ML estimates for materials that may not exist:

junction between BaHfₓTi₁₋ₓO₃ (x = 0.75) and LaGaₓSc₁₋ₓO₃ (x = 0.25), (001) orientation, at the in-plane lattice constant of AgSbO₃; an ML model of a dielectric-dependent hybrid + SOC (remark: this method failed a lab check); conduction band discontinuity ΔEc (positive if higher in LaGa₀.₂₅Sc₀.₇₅O₃): 2.1 eV
amorphous P43Zr57; ML-DFT (r2SCAN) (remark: a learned potential made the glass); density: 5.7 g/cm^3
BaLi₂Be₃As₂O₂ (C2, no. 5), carriers: both; ML-HSE06 with spin-orbit coupling where it matters, over all directions; me*: 0.4 m_0
amorphous Ga0.8In0.2O1.5 on 4H-SiC; ML-r2SCAN with hybrid band edges (remark: a learned potential made the glass; this method failed a lab check); conduction band discontinuity ΔEc (positive if higher in Ga₀.₈In₀.₂O₁.₅): -1.6 eV
BePTe3 (R-3), at 300 K; ML-r2SCAN+rVV10; lattice contribution to thermal conductivity in the isotopically pure limit: 2.5 W/(m·K)
scheelite-type CaMoO₄(112) with an Ag(001) overlayer; ML-r2SCAN+rVV10 with HSE06 band edges; Schottky barrier height for electrons: 0.6 eV
Co(0001) [P6₃/mmc]/Pd₁₃S₃(111) [Fd3̄m] interface; ML-r2SCAN+rVV10 (remark: this method failed a lab check); ideal work of separation (W_sep): 3.6 J/m²
Ba₃La₃Po₂H₁₁ (Ama2, no. 40); ML-DFT (r2SCAN); clamped-ion permittivity ε∞ computed with the r2SCAN functional: 6.4
Ge₄₁Se₄₂As₁₇ glass; ML-r2SCAN+rVV10 (remark: a learned potential made the glass); elastic modulus (E): 30 GPa
Tb₂DyAlS₂F₈ (R3, no. 146); ML-DFT (r2SCAN); me*: 1.5 m_0
Ba0.5Pb0.5Zr0.25Ti0.75O3/BaTiO3 on SrSnO3(001); an ML model of a dielectric-dependent hybrid + SOC (remark: this method failed a lab check); valence band discontinuity ΔEv (positive if higher in Ba₀.₅Pb₀.₅Zr₀.₂₅Ti₀.₇₅O₃): 0.3 eV
PrEuTiO₄ (Cc, no. 9); ML-r2SCAN+U; bulk modulus B0: 142 GPa
ZnSbF₅ (C2/c, no. 15); ML-DFT (r2SCAN); G: 18 GPa
CaRh6Sb3In (P-6m2); ML-DFT (r2SCAN); heat of formation: -0.6 eV per atom
Ti₀.₉Ta₀.₁O₁.₂₅N₀.₅₃–GaN interface; ML-r2SCAN with hybrid band edges (remark: a learned potential made the glass; this method failed a lab check); conduction band discontinuity ΔEc (positive if higher in Ti₀.₉Ta₀.₁O₁.₂₅N₀.₅₃): 0.1 eV
Ca₂FeH₆ (Fm3̄m, no. 225), T = 300 K; ML-DFT (r2SCAN); lattice contribution to thermal conductivity in the isotopically pure limit: 24 W/(m·K)